Rough figures, taken from calculations and perturbed at random

- 4H-silicon carbide, B_{Si}–C_{i} complex: approximate hybrid DFT (HSE06) transition level above valence band (+1/0) 1.6 eV
- ferroelectric orthorhombic hafnium oxide, N_{O}–V_{O} complex: approximate hybrid DFT (HSE06) (remark: a level of N_O–v_O may be missing) transition level above valence band (-1/-3) 5.91 eV
- HZO (#7), Ga_{Hf}–Y_{Zr} complex, ordered alloy: approximate hybrid DFT (HSE06) (remark: the host may rearrange around Ga_Hf–Y_Zr(+1)) transition level above valence band (+1/0) 0.73 eV